{"formula": "CuGa3N4", "sg": "Cm", "xc": "ML-r²SCANh", "electronic permittivity": 7.13}